Machine-learned estimates follow: all values approximate what the named method would give, and none is a calculation or measurement. Some random noise has been added.

The segregation energy (minimum dopant energy over interface sites minus its energy within the semiconductor) obtained with ML-predicted r2SCAN for the NbC (rock salt)/Si(001) heterointerface hosting the Na_i defect (remark: an idealized interface) is -1.0 eV.
ML-predicted r2SCAN puts the segregation energy per dopant atom for one Mn atom in an interstitial position at the interface that Si(111) forms with V3B2 (relaxed from COD 1510850) (remark: an idealized interface) at -3.7 eV.
Result for Zr at an interstitial site at the interface of Si(001) with an overlayer of Li (remark: an idealized interface), ML-predicted r2SCAN level, dopant segregation energy: -1.1 eV.
This section concerns an extra Ni atom between lattice sites at an interface site in the Ir2Si/Si(111) stack (remark: an idealized interface), whose energy of segregation (dopant at the optimal interface site minus dopant in the semiconductor) in ML-predicted r2SCAN is -1.61 eV.
Turning to amorphous Ho2Si2O7 on Si(001) with the Pd_i defect at the interface (remark: an idealized interface; a learned potential made the glass), the ML-predicted r2SCAN interface segregation energy amounts to -0.63 eV.
For reference, the ML-predicted r2SCAN best-site segregation energy (interface minus semiconductor interior) for In occupying one Si site at the SiGe(110) face beneath a layer of TiPt8 (remark: an idealized interface) is -1.2 eV.
For Ge substituting for Si at the Si(001) face beneath a layer of BaSi (remark: an idealized interface), we find the ML-predicted r2SCAN interface segregation energy (referenced to the dopant inside the semiconductor, negative if the best interface site attracts it) to be about 0.0 eV.
Density functional theory with ML-predicted r2SCAN puts the segregation energy per dopant atom for S occupying one Ge site at the buried interface of Y-covered Ge(001) (remark: an idealized interface) at -4.1 eV.
Entry for a single Nb interstitial at the boundary between Si(001) and a film of amorphous Al2Mg2O5 (remark: an idealized interface; a learned potential made the glass): ML-predicted r2SCAN solute segregation energy (energy with the dopant at its preferred interface site less that with it in the semiconductor) = 0.0 eV.
The ML-predicted r2SCAN result for the interfacial segregation energy of Zr3Ga2 on Si(001) with one P atom in place of a host Si atom at the interface (remark: an idealized interface) is -0.6 eV.
For a system consisting of a single Pt interstitial at the interface that Si(001) forms with La3In (remark: an idealized interface), the ML-predicted r2SCAN segregation energy (best interface site versus semiconductor bulk, negative values favour pile-up) is about -3.22 eV.
System: an interface between Pd5In3 and Ge(001) containing the B_i defect (remark: an idealized interface); functional: ML-predicted r2SCAN; energy of segregation (dopant at the optimal interface site minus dopant in the semiconductor): about -2.9 eV.
Note that the ML-predicted r2SCAN segregation energy per atom (most stable interface position minus a position inside the semiconductor) for one N atom in an interstitial position at the junction of BaGe6 (relaxed from COD 4341768) and Si(001) (remark: an idealized interface) is -2.2 eV.
The short answer is that the ML-predicted r2SCAN interface segregation energy for the In_Si substitutional defect at the plane of contact between Sn and Si(111) (remark: an idealized interface) is about -0.8 eV.
ML-predicted r2SCAN | a substitutional Ga atom placed at the TaRh3 (relaxed from COD 1537859)-on-Si(001) interface (remark: an idealized interface) | solute segregation energy (energy with the dopant at its preferred interface site less that with it in the semiconductor) | -1.2 eV
The ML-predicted r2SCAN functional places the segregation energy (best interface site versus semiconductor bulk, negative values favour pile-up) for a single P atom replacing Si at the boundary between Si(110) and a film of Ga (remark: an idealized interface) at about -0.9 eV.
Result for the ZrSi2/Ge(111) heterointerface hosting an extra Cu atom between lattice sites (remark: an idealized interface), ML-predicted r2SCAN level, bulk-to-interface segregation energy: about -1.4 eV.
Question: For one Ru atom in an interstitial position at the interface between Pt2Ge and Si(001) (remark: an idealized interface), what is the interface segregation energy in ML-predicted r2SCAN? Answer: -2.8 eV.
